## PdSn on GaSb(110)
ML-DFT-r2SCAN results
interface energy E_int: 0.6 J/m^2

## ScGe on top of Ge(110)
ML-DFT-r2SCAN results
interface energy E_int: 0.8 J/m^2

## Ca5Si3 on top of AlGaSb2(001)
ML-DFT-r2SCAN results
interface energy E_int: -0.6 J/m^2

## HfIr3 on top of β-Ga2O3(001)
ML-DFT-r2SCAN results
interface energy E_int: 1.0 J/m^2

## ZrZn2 on AlN(10-10)
ML-DFT-r2SCAN results
interface energy E_int: 1.5 J/m^2

## CoAl on top of c-BN(110)
ML-DFT-r2SCAN results
interface energy E_int: 3.8 J/m^2

## Rh2P on AlN(0001)
ML-DFT-r2SCAN results
interface energy E_int: 2.4 J/m^2

## Zr5Si3 on top of InAs(001)
ML-DFT-r2SCAN results
interface energy E_int: -0.1 J/m^2

## La3Sn7 on top of InAs(110)
ML-DFT-r2SCAN results
interface energy E_int: 0.0 J/m^2

## Pd on BP(001)
ML-DFT-r2SCAN results
interface energy E_int: -0.3 J/m^2

## TiTe on top of F-terminated diamond(110)
ML-DFT-r2SCAN results
interface energy E_int: -4.8 J/m^2

## AuGa on top of O-terminated diamond(110)
ML-DFT-r2SCAN results
interface energy E_int: 0.6 J/m^2

## RhGe on top of 4H-SiC(000-1)
ML-DFT-r2SCAN results
interface energy E_int: 1.4 J/m^2

## ZrAl3 on top of GaP(110)
ML-DFT-r2SCAN results
interface energy E_int: 0.9 J/m^2

## V2H on 6H-SiC(000-1)
ML-DFT-r2SCAN results
interface energy E_int: 1.3 J/m^2

## NiSb on Si(110), with segregated Te
ML-DFT-r2SCAN results
interface energy E_int: 0.7 J/m^2

## Mg on top of H-terminated diamond(110)
ML-DFT-r2SCAN results
interface energy E_int: -0.2 J/m^2

## BeCu on top of 4H-SiC(0001)
ML-DFT-r2SCAN results
interface energy E_int: 2.0 J/m^2

## ScCo on top of BAs(001)
ML-DFT-r2SCAN results
interface energy E_int: 0.2 J/m^2

## HfSn on top of ZnTe(001)
ML-DFT-r2SCAN results
interface energy E_int: 0.5 J/m^2

## ErBi on top of AlAs(110)
ML-DFT-r2SCAN results
interface energy E_int: 0.4 J/m^2

## V2B3 on top of InP(001)
ML-DFT-r2SCAN results
interface energy E_int: 1.5 J/m^2

## Y5Ge3 on top of InP(001)
ML-DFT-r2SCAN results
interface energy E_int: -1.1 J/m^2

## Er on top of ZnO(0001)
ML-DFT-r2SCAN results
interface energy E_int: -7.1 J/m^2